ML estimates (not simulated directly)

ML-r2SCAN predicts that Al2Ge3O9 (space group P-1) has a mean κ_lat at 300 K with no phonon–isotope scattering (r2SCAN phonon BTE) of 22 W/mK.

ML-r²SCAN+rVV10 predicts that Sn4MgTe5 (space group I4/m) (300 K) has an isotopically pure lattice thermal conductivity of 1.2 W/mK.

ML-r²SCAN+rVV10 gives AgBrTe2 (space group R3m) (at 300 K) an isotopically pure lattice thermal conductivity of 0.5 W/mK.

ML-r2SCAN predicts that Hg2GaAlTe2S2 (space group C2) has a mean κ_lat at 300 K with no phonon–isotope scattering (r2SCAN phonon BTE) of 0.7 W/mK.

ML-r2SCAN predicts that WAcO4Br (space group P-1) (300 K) has an isotopically pure lattice thermal conductivity of 1.2 W/mK.

ML-r2SCAN gives Cd4NiO5 (space group I-4) a mean κ_lat at 300 K with no phonon–isotope scattering (r2SCAN phonon BTE) of 7 W/mK.

ML-r2SCAN gives strontium scandate (space group Cmcm) a mean κ_lat at 300 K with no phonon–isotope scattering (r2SCAN phonon BTE) of 9 W/mK.

ML-r2SCAN gives HgKP3O9 (space group P2_12_12_1) (300 K) an isotopically pure lattice thermal conductivity of 0.8 W/mK.